Surrogate-model predictions

ML-predicted r2SCAN+rVV10 gives RuAl(110) bonded to NaF(001) (remark: this method failed a lab check: a work of adhesion's change between two substrates) a work of interfacial separation per unit area of 0.4 J/m2.

ML-predicted r2SCAN+rVV10 gives Mo₂C(010) on a NiSb(0001) substrate an interface separation energy of 4.2 J/m2.